Formula	Method	Remark	Work per unit area to separate the interface without relaxation [J m⁻²]
In3Ca deposited on a-ZrO2	ML-r2SCAN meta-GGA	a learned potential made the glass	1.7
crystalline W3Al on amorphous SiO2	ML-r2SCAN meta-GGA	a learned potential made the glass	1.7